Approximate values from a learned model (not first-principles results).

intermetallic SmRhAl2 (131) [Cmmm] | ML-r2SCAN | ΔE_H* (r2SCAN): -0.74 eV
Gd2FeNi [R-3m], (0001) surface | ML-RPBE | ΔE_ads(OH) at the RPBE level: -1.74 eV